Machine-learning estimates for known or invented materials

Calculations on Li3O6TiV2 (No. 12) with ML-DFT-HSE06 yield an estimated electronic band gap of 1.12 eV.

With ML-DFT-r2SCAN, we obtain for the (131) face of AlIrV (No. 63) a vacuum work function of 4.72 eV.

With ML-r2SCAN+rVV10, we obtain for non-crystalline 65Ta2O5·24In2O3·11Nb2O5 (remark: a learned potential made the glass) a Young modulus of 92 GPa.

With ML-DFT-r2SCAN, we obtain for the (001) face of CsCuPSe2Te (No. 14) (from the bulk band edges) an IP of 4.02 eV.

Calculations on the point defect Nb_U in O12Tm6U (No. 148) with ML-DD-RSH-CAM (remark: further charges may be stable; 4f levels left out) yield a (+1/0) CTL above the VBM of 1.68 eV.

With ML-HSE06 + SOC, we obtain for a MgSeTe (Te fraction 0.1875)/MgSTe (Te fraction 0.375) heterostructure grown on GaSb(110) (remark: this method failed a lab check) a valence band offset Ev(MgSe0.8125Te0.1875) − Ev(MgS0.625Te0.375) of -0.38 eV.

Calculations on Ge7Mo2Sr3 (No. 65) with ML-DFT-r2SCAN yield an ωp of 2.65 eV.

Calculations on CrP15S8 (No. 156) with ML-DFT-r2SCAN yield a modulus of rigidity of 9.2 GPa.

Calculations on CoF4Pb (No. 109) (absolute temperature 300 K) with ML-r2SCAN+U yield an isotopically pure lattice thermal conductivity of 1.70 W/mK.

Calculations on Ti6Zn23C (Fm-3m) with ML-DFT-r2SCAN yield a formation energy from the elements of -0.23 eV atom⁻¹.

Calculations on amorphous Si69P31 oxide with ML-r2SCAN+rVV10 (remark: a learned potential made the glass) yield a material density of 2.32 g/cm3.

With ML-DFT-r2SCAN, we obtain for the a-Al2O3–Co3Fe interface, with 2 interfacial O atoms per nm² (remark: a learned potential made the glass; this method failed a lab check) an EWF of 4.74 eV.

Calculations on the (0001) surface of V3SbBi (R-3m) with ML-DFT-r2SCAN yield a surface energy γ of 0.43 J/m2.

With ML-RPBE, we obtain for the (01-13) face of C2Y2Zr (No. 164) an adsorption energy of atomic carbon at the GGA-RPBE level of 1.54 eV.

Calculations on the (100) face of Al2FeO12P3 (No. 1) with ML-RPBE yield an adsorption energy of atomic hydrogen at the GGA-RPBE level of -0.92 eV.

Calculations on the (010) face of MgO4Y2 (No. 56) with ML-DFT-r2SCAN yield an IP of 5.48 eV.